Crystal & Space group & Case & Method & Work function [eV] \\
\hline
Ba2RhZn3 & R-3m & (0001) surface & ML-r²SCAN & 2.03 \\
Sr3Pt2Al & Pnma & (102) surface & ML-r²SCAN & 2.55 \\
Al$_{4}$Mo$_{3}$Ti$_{9}$ & Pmm2, orthorhombic & (121) surface plane & ML-r²SCAN & 4.08 \\
Ru$_{3}$IrZn$_{2}$Mg$_{16}$ & C2/m, monoclinic & (112) surface plane & ML-r²SCAN & 3.79 \\